A fitted model's guesses for possibly hypothetical materials (not simulated directly).

[ML-r2SCAN meta-GGA] Eu2ZnSi2O7 (P-421m, no. 113): predicted band gap Eg = 0.2 eV
[ML-r2SCAN meta-GGA] Sr2CoCuTe2 (Pm-3m, no. 221): compression modulus = 49 GPa
[ML-r2SCAN meta-GGA] Pd, dilute-limit Mn incorporation: impurity solution energy relative to its pure element = -1.6 eV
[ML-HSE06 hybrid DFT] In2Sn2Se5 (C2/m, no. 12): predicted band gap Eg = 0.2 eV
[ML-r2SCAN meta-GGA] CsAsTeO6 (P-31c, no. 163): predicted band gap Eg = 3.7 eV
[an ML model of a learned potential] amorphous Si28.5Mg10.5O48.2N12.8: mass density = 2.6 g/cm³
[ML-HSE06 hybrid DFT] alphaII-VO(PO4), vanadium-site Bi (remark: further charges may be stable): charge-state transition level (+1/0) referenced to the VBM = 0.9 eV
[ML-r2SCAN meta-GGA] Ag3AsO4 (Pmn21, no. 31): mh* = 2.4 mₑ
[ML-r2SCAN+rVV10] ZrN(100) (Fm-3m)/CaSb2O6(10-11) (P-31m) junction (remark: this method failed a lab check): W_sep = 2.8 J/m2
[ML-r2SCAN with HSE06 band edges] Y3GaS6 (Cmc21, no. 36), H interstitial, in the growth environment that most promotes this defect (remark: further charges may be stable): E_form (EF at midgap) = 1.5 eV
[ML-r2SCAN meta-GGA] PtGe2 on ZnTe(110): interface energy E_int = 0.8 J/m2
[ML-r2SCAN meta-GGA] (001)-oriented Ni4La3Ga surface (P4/mmm, no. 123): surface energy γ = 0.7 J/m2
[ML-r2SCAN and r2SCAN+rVV10] IrTeF (P31, no. 144): ε∞ = 11
[ML-HSE06 hybrid DFT] MgBe6ZnSi4O16 (P21/c, no. 14): ε∞ = 2.7
[ML-r2SCAN+U] (101)-oriented Ba8H2As4O surface (I4/mmm, no. 139): surface energy γ = 0.5 J/m2
[ML-r2SCAN+U] TiSbO2 (P-3m1, no. 164), neutral O monovacancy, in the oxygen-rich limit: energy of formation = 4.6 eV
[ML-r2SCAN meta-GGA] MgRuTeO6 (C2/c, no. 15): shear modulus = 66 GPa
[ML-r2SCAN+rVV10 with HSE06 band edges] LiF(110) with a Zn(0001) overlayer: Schottky barrier Φn = 5.7 eV
[ML-r2SCAN meta-GGA] Y6Cu2Zn (Pm, no. 6): predicted band gap Eg = 0.0 eV
[ML-r2SCAN meta-GGA] KTh2(VO4)3 (R-3c, no. 167): E_f = -3.1 eV atom⁻¹
[ML-r2SCAN meta-GGA] NbPt2 on Si(110): interface energy E_int = -0.1 J/m2
[ML-r2SCAN meta-GGA] La5FeAg2 (Pbam, no. 55): ħω_p = 2.2 eV
[ML-r2SCAN meta-GGA] Pd3SnSb (Cm, no. 8): shear modulus = 32 GPa
[ML-r2SCAN meta-GGA] Ti host with Sc solute at T = 500 K: GB segregation free energy = -0.1 eV
[ML-r2SCAN with hybrid band edges] a-AlGaO3/Ga2AsSb interface (remark: a learned potential made the glass; this method failed a lab check): electron barrier from Ga2AsSb into AlGaO3 = 1.2 eV
[ML-HSE06 hybrid DFT] LaAu2Ge (P63/mmc, no. 194): predicted band gap Eg = 0.0 eV
[ML-r2SCAN meta-GGA] Y2Au3Si (Fmmm, no. 69): E_f = -0.8 eV atom⁻¹
[ML-r2SCAN with HSE06's shift] amorphous Si-Lu-O (cation ratio Si:Lu = 65:35) (remark: a learned potential made the glass; this method failed a lab check): predicted Tauc gap = 6.3 eV
[ML-r2SCAN meta-GGA] Y6Hg23Ge (Fm-3m, no. 225), neutral Hg monovacancy, in the mercury-rich limit: energy of formation = 0.2 eV
[ML-r2SCAN+rVV10] amorphous Hf-Al-Si-O (cation ratio Hf:Al:Si = 56:38:6) (remark: a learned potential made the glass): elastic modulus = 149 GPa
[ML-r2SCAN+rVV10] amorphous K65Si35 oxide (remark: a learned potential made the glass): elastic modulus = 33 GPa
[ML-r2SCAN+rVV10] PdHg(111) (P4/mmm)/RbLaS2(0001) (R-3m) junction (remark: this method failed a lab check): W_sep = 0.3 J/m2